ordered ZnSb0.5As0.5 [Pca21], temperature: 300 | ML-r2SCAN+rVV10 | r2SCAN-BTE orientationally averaged lattice thermal conductivity at room temperature in the isotopically pure limit 1.7 W/(m·K)
BiCsTe2 [R-3m], 300 K | ML-r2SCAN+rVV10 | lattice thermal conductivity without isotope scattering 1.0 W/(m·K)
AlRbKBO4 [P-1], 300 K | ML-r2SCAN | lattice thermal conductivity without isotope scattering 1.5 W/(m·K)
Cd2FeH6 [Cmc21], at 300 K | ML-r2SCAN | lattice thermal conductivity without isotope scattering 2.7 W/(m·K)
Ga2SiN3 [Pmc21] | ML-r2SCAN | r2SCAN-BTE orientationally averaged lattice thermal conductivity at room temperature in the isotopically pure limit 85 W/(m·K)
La4Co3FeO12 [P-1], at 300 K | ML-r2SCAN+U | lattice thermal conductivity without isotope scattering 4 W/(m·K)
Ir3S4 [Pbcm], 300 K | ML-r2SCAN+U | lattice thermal conductivity without isotope scattering 18 W/(m·K)
KNTeO6 [P312] | ML-r2SCAN | r2SCAN-BTE orientationally averaged lattice thermal conductivity at room temperature in the isotopically pure limit 4 W/(m·K)
VNa7O6 [R3], 300 K | ML-r2SCAN | lattice thermal conductivity without isotope scattering 2.0 W/(m·K)
AlLaTeO6 [P312], temperature: 300 | ML-r2SCAN | r2SCAN-BTE orientationally averaged lattice thermal conductivity at room temperature in the isotopically pure limit 9 W/(m·K)
SnHgAg2Te3S [C2], 300 K | ML-r2SCAN+rVV10 | lattice thermal conductivity without isotope scattering 0.4 W/(m·K)
Ba5Ta4O15 [Pbcn], at 300 K | ML-r2SCAN | lattice thermal conductivity without isotope scattering 2.5 W/(m·K)
VAlBa4O8 [Pc], 300 K | ML-r2SCAN | lattice thermal conductivity without isotope scattering 0.9 W/(m·K)
NbWRaSe4 [Pbcm], temperature: 300 | ML-r2SCAN | r2SCAN-BTE orientationally averaged lattice thermal conductivity at room temperature in the isotopically pure limit 2.4 W/(m·K)
TaNaO2 [P63/mmc], temperature: 300 | ML-r2SCAN | r2SCAN-BTE orientationally averaged lattice thermal conductivity at room temperature in the isotopically pure limit 43 W/(m·K)
Al2NiS4 [P-3m1], 300 K | ML-r2SCAN+rVV10 | lattice thermal conductivity without isotope scattering 20 W/(m·K)
Li3Y3W2O12 [P-4n2] | ML-r2SCAN | r2SCAN-BTE orientationally averaged lattice thermal conductivity at room temperature in the isotopically pure limit 2.8 W/(m·K)
RuO7N2 [Immm], temperature: 300 | ML-r2SCAN | r2SCAN-BTE orientationally averaged lattice thermal conductivity at room temperature in the isotopically pure limit 3.1 W/(m·K)
ordered Ba0.25Ca0.75S [Cmmm], 300 K | ML-r2SCAN+rVV10 | lattice thermal conductivity without isotope scattering 6 W/(m·K)
Ca2CF8 [R3m], 300 K | ML-r2SCAN | lattice thermal conductivity without isotope scattering 1.3 W/(m·K)
GaHgO2 [P2/m], 300 K | ML-r2SCAN | lattice thermal conductivity without isotope scattering 9 W/(m·K)
WTiCa2O6 [P-1], 300 K | ML-r2SCAN+U | lattice thermal conductivity without isotope scattering 6 W/(m·K)
Fe15VP64 [C2], 300 K | ML-r2SCAN+rVV10 | lattice thermal conductivity without isotope scattering 24 W/(m·K)
HfSm2O5 [C2/c], 300 K | ML-r2SCAN | lattice thermal conductivity without isotope scattering 2.6 W/(m·K)